Estimated by a model fitted to DFT

{"compound": "baddeleyite (zirconia)", "system": "N-for-O substitution next to a Cu-for-Zr substitution", "method": "ML-estimated HSE06", "complex binding energy (positive if bound) for Cu_Zr′ + N_O′ -> (Cu_Zr–N_O)′′ [eV]": 0.78}
{"compound": "sinoite (disilicon dinitride oxide)", "system": "interstitial H next to an I-for-O substitution", "method": "estimated HSE06", "complex binding energy (positive if bound) for I_O• + H_i′ -> (I_O–H_i)× [eV]": 1.8}
{"compound": "2H-tungsten disulfide", "system": "interstitial F next to a Ti-for-W substitution", "method": "ML-predicted HSE06", "complex binding energy (positive if bound) for Ti_W′′ + F_i′ -> (Ti_W–F_i)′′′ [eV]": -0.77}
{"compound": "antiferrodistortive strontium titanate", "system": "Sr-site vacancy next to an I-for-O substitution", "method": "estimated HSE06", "complex binding energy (positive if bound) for I_O• + V_Sr′′ -> (I_O–V_Sr)′ [eV]": 0.86}
{"compound": "hexagonal lanthanum oxide", "space_group": "No. 164", "system": "La-site vacancy next to a Cl-for-O substitution", "method": "ML-HSE06", "complex binding energy (positive if bound) for Cl_O•• + V_La× -> (Cl_O–V_La)•• [eV]": 2.54}
{"compound": "diamond cubic Si", "space_group": "Fd-3m", "system": "Ge on Si's site next to interstitial Mn", "method": "ML-HSE06", "complex binding energy (positive if bound) for Ge_Si× + Mn_i× -> (Ge_Si–Mn_i)× [eV]": 0.02}
{"compound": "bixbyite In2O3", "space_group": "Ia-3", "system": "B on In's site next to P on O's site", "method": "surrogate HSE06", "complex binding energy (positive if bound) for B_In× + P_O′ -> (B_In–P_O)′ [eV]": 1.21}
{"compound": "hexagonal germanium dioxide", "system": "N-for-O substitution next to a Li-for-Ge substitution", "method": "ML-estimated HSE06", "complex binding energy (positive if bound) for Li_Ge• + N_O• -> (Li_Ge–N_O)•• [eV]": 4.5}